Machine-learning estimates, not calculations

{"compound": "quartz (SiO2)", "space_group": "P3221", "system": "Sc substituting for Si next to a Cu atom at an interstitial site", "method": "estimated HSE06", "neutral complex dissociation energy [eV]": 6.63}
{"compound": "alpha-quartz GeO2", "system": "nearest-neighbor pair of a Zn atom occupying a Ge site and Mg on the Ge site", "method": "estimated HSE06", "remark": "shallow levels aren't counted", "ε(0/-1) measured down from the conduction band edge [eV]": 3.12}
{"compound": "Al2O3", "space_group": "C2/m", "system": "interstitial Cr diffusion, θ-phase, charge +2", "method": "ML-predicted r2SCAN", "energy barrier for diffusion (excluding formation) [eV]": 0.83}
{"compound": "monoclinic HfO2", "space_group": "P21/c", "system": "one P atom in place of a host Hf atom with a single Ba atom replacing Hf as its nearest neighbour", "method": "ML-estimated HSE06", "complex binding energy, Ba_Hf(0) + P_Hf(+1) → Ba_Hf–P_Hf(+1) [eV]": 1.6}